Approximate values from a learned model for possibly hypothetical materials

Na6PS5Br (Cm) by ML-r²SCAN → highest polar LO phonon frequency 547 1/cm
Cs₄Co₃F₁₀ (P1̄, #2) by ML-r2SCAN+U and HSE06 → highest polar LO phonon frequency 489 1/cm
Rb11Bi5O12 (Cm) by ML-r2SCAN and r2SCAN+rVV10 → highest polar LO phonon frequency 642 1/cm
NaNiIrF₆ (P3̄1c, #163) by ML-r2SCAN+U and HSE06 → highest polar LO phonon frequency 557 1/cm